Machine-learning estimates, not calculations

Compound & Symmetry & System & Method & Result \\
\hline
InGaAs2 & - & Re(i)^+3, ordered zinc-blende & ML-estimated HSE06 & migration barrier 1.24 eV \\
rutile TiO2 & - & Fe atom at an interstitial site carrying total charge +3 & ML-estimated r2SCAN & energy barrier for diffusion (excluding formation) 1.05 eV \\
rutile SnO2 & - & interstitial Ta atoms carrying total charge +2 & ML-estimated r2SCAN & long-range migration barrier 1.6 eV \\
In2O3 & Ia-3 & +3 state of P interstitial, bixbyite & ML-predicted r2SCAN & migration barrier 1.47 eV \\
Nb & - & N_int, bcc & ML-estimated r2SCAN & long-range migration barrier 1.29 eV \\
LaAlO3 & R-3c & diffusing Cr interstitials carrying total charge +1, rhombohedral & surrogate HSE06 & migration barrier 1.87 eV \\
Cu2O & Pn-3m & interstitial chromium diffusion, cuprite, charge +1 & estimated HSE06 & migration barrier 0.46 eV \\
Y2O3 & - & substitutional Se on the O sublattice diffusing with a O vacancy, q = 0, bixbyite & ML-r2SCAN & migration barrier 2.96 eV \\
wurtzite GaN & - & vacancy-assisted Zn on Ga sites (with V_Ga) with charge -3 & estimated r2SCAN & energy barrier for diffusion (excluding formation) 2.13 eV \\
La2O3 & - & Ag interstitial with charge +2, hexagonal & surrogate HSE06 & hopping barrier for long-range diffusion 0.72 eV \\
SnO & P4/nmm & Mn migration by the interstitial mechanism, tetragonal, charge +2 & estimated HSE06 & long-range migration barrier 0.58 eV \\
rock-salt TaC & - & Nb_C–V_C complex & surrogate r2SCAN & long-range migration barrier 4.23 eV \\